Estimates, from a fitted model

# ML-estimated elastic constant C11 [GPa]; ML-estimated Debye temperature [K]; ML-estimated formation enthalpy [eV atom⁻¹]; ML-estimated coefficient of thermal conductivity [W/mK]
Cu0.97Au0.03: 173, 333, -0.01, 308
Rb2SnBr5.52I0.48: 18.4, 124, -1.4, 0.477
FeGeOs: 316, 323, -0.03, 7.5
Si3Al: 147, 522, 0.02, 32.4
Ta0.93Zr0.07: 265, 258, -0.03, 33.5
europium(III) iodide: 31.7, 116, -1.5, 0.95
Mg0.95Mn0.05O2H2: 154, 570, -1.9, 12.1
Ce2O7Pt2: 300, 371, -2.2, 5.5